Neural-network predictions for materials that may not exist (not calculations)

* CuMgTi$_2$Te$_4$ (P6$_3$/mcm, hexagonal): ML-r²SCAN+rVV10 Drude plasma energy (maximum over directions) 1.6 eV